Estimates, from a fitted model

Columns: ML-estimated fundamental band gap [electron volts]; ML-estimated total thermal conductivity [W/m·K]; ML-estimated low-frequency dielectric constant; ML-estimated isotropic shear modulus [gigapascals]; ML-estimated formation enthalpy [eV/atom]
Te0.05MoO1.95 1.10 11.6 18.4 90 -2.02
FeC4Cl2O4 3.86 2.91 3.81 7.4 -0.75
SrLi2GeSe4 (No. 121) 2.55 1.57 11.1 18 -1.27
Ta0.5Hf0.5N0.3O1.7 2.86 2.70 30.4 100 -3.12
LiIn0.7Ga0.3Te2 1.77 2.34 9.5 12 -0.70
Sn0.11Ca0.89Se 2.85 1.99 14.0 33 -2.04
vanadium pentachloride 1.89 1.28 5.4 5.7 -1.08
SrFGdSe2 2.33 1.59 18.2 32 -2.76
HgGeN2 1.65 8.9 14.4 63 0.15
Bi2Te2.3Se0.7 0.23 1.09 111 19 -0.19
GdH18Br3O9 5.24 1.59 6.1 10 -1.23
CuBiSe0.8S0.2O 0.83 0.80 101 34 -0.74
Ga5KTe8 1.46 1.05 11.9 13 -0.57
C4H19Cs19Hg6.79Cd0.21N4S19 2.67 0.456 8.7 6.9 -0.65
Au2Bi3H2Li7O10 2.55 1.10 14.4 22 -1.45
Br0.87CH5I2.13N2Sn 1.79 1.06 7.0 5.5 -0.33